Surrogate-model predictions

With surrogate HSE06, we obtain for one Ca atom in place of a host Ga atom directly beside a single Ga atom replacing N in wurtzite GaN in P63mc (remark: shallow levels aren't counted) a ε(0/-1) above the valence band maximum of 2.59 eV. With ML-estimated HSE06, we obtain for F on O's site next to Te on O's site in β-Ga2O3 (remark: shallow levels aren't counted) a +5/+3 charge-state transition energy above the VBM of 0.6 eV. Calculations on Cl at a C site next to P replacing a Si atom in 3C-SiC with estimated HSE06 (remark: shallow levels aren't counted) yield a transition level above valence band (+1/0) of 2.14 eV. With surrogate HSE06, we obtain for interstitial N beside an extra, interstitial Be atom in zinc-blende SiGe (an ordered alloy) (remark: shallow levels aren't counted) a +1/-1 ionization level above the VBM of 0.83 eV. Calculations on the nearest-neighbour configuration of one Al atom in place of a host In atom and Mg occupying one Ga site in InGaZnO4 in P2/m (an ordered alloy) with ML-estimated HSE06 (remark: shallow levels aren't counted) yield a position of the +1/0 level above the VBM of 0.14 eV. Calculations on a nearest-neighbor pair of a Cr_i interstitial and a Co atom at an interstitial site in ferroelectric orthorhombic HfO2 with estimated HSE06 (remark: shallow levels aren't counted) yield a transition level above valence band (+5/+4) of 1.69 eV. With ML-estimated HSE06, we obtain for N on the O sublattice next to the Be_Ge substitutional defect in alpha-quartz GeO2 in P3121 (remark: shallow levels aren't counted) a position of the +1/0 level above the VBM of 2.32 eV. With surrogate HSE06, we obtain for substitutional carbon on the silicon sublattice paired with tin replacing a silicon atom in β-Si3N4 (remark: shallow levels aren't counted) a transition level above valence band (-2/-4) of 4.82 eV. Calculations on an Ag_Si substitution next to an O_i interstitial in hafnon (HfSiO4) with estimated HSE06 (remark: shallow levels aren't counted) yield a transition level for +1/0 relative to the VBM of 1.09 eV. With ML-estimated HSE06, we obtain for a complex of O at a site normally held by C and an extra C atom between lattice sites at nearest-neighbour separation in diamond (remark: shallow levels aren't counted) a thermodynamic 0/-1 level above the valence band of 3.72 eV. With ML-HSE06, we obtain for the As_Al-V_O pair in α-Al2O3 (remark: shallow levels aren't counted) a 0/-1 level, VBM-referenced of 5.72 eV. Calculations on the Mg_B-W_B complex in c-BN with ML-HSE06 (remark: shallow levels aren't counted) yield a E(0/-1) − E_VBM of 4.93 eV. Calculations on substitutional La on the Zr sublattice paired with substitutional Mg on the Si sublattice in ZrSiO4 in I41/amd with estimated HSE06 (remark: shallow levels aren't counted) yield a position of the +1/0 level above the VBM of 0.48 eV. With ML-HSE06, we obtain for boron substituting for silicon paired with interstitial oxygen in alpha-quartz SiO2 in P3221 (remark: shallow levels aren't counted) a ε(0/-1) referenced to the valence band edge of 3.25 eV. Calculations on a complex of Ga at a Si site and a Cu atom at an interstitial site in orthorhombic Si2N2O with surrogate HSE06 (remark: shallow levels aren't counted) yield a position of the +1/0 level above the VBM of 1.43 eV. With ML-HSE06, we obtain for the 1NN complex of the Sc vacancy with Li on the Sc sublattice in cubic Sc2O3 in Ia-3 (remark: shallow levels aren't counted) an energy of the -3/-5 transition above the valence band top of 2.5 eV. Calculations on a complex of a Sr_La substitution and Ti replacing a La atom in hexagonal La2O3 with surrogate HSE06 (remark: shallow levels aren't counted) yield a +1/0 level, VBM-referenced of 0.61 eV. Calculations on S on O's site next to Sc on Zr's site in monoclinic ZrO2 with estimated HSE06 (remark: shallow levels aren't counted) yield a thermodynamic charge transition level (+3/+1) from the valence band of 1.69 eV. Calculations on the 1NN complex of the Nb_Be substitutional defect with an interstitial H atom in α-BeO with surrogate HSE06 (remark: shallow levels aren't counted) yield a transition level above valence band (-1/-2) of 8.29 eV.